At the ML-r2SCAN+U level, monoclinic CoMnSb₂O₆(100) (C2/c, monoclinic) (from the bulk band edges) shows an ionization energy of 5.02 eV.

According to ML-HSE06, the (010) surface of KLaNb2O7 (Imma) (from the bulk band edges) has an ionization energy of 5.85 eV.

At the ML-r2SCAN level, orthorhombic AgAl₂OCl₅(011) (Pbca, orthorhombic) (from the bulk band edges) shows an ionization energy of 7.59 eV.

According to ML-HSE06, cubic Cd₃BeTe₄(210) (P4̄3m, cubic) (from the bulk band edges) has an ionization energy of 5.81 eV.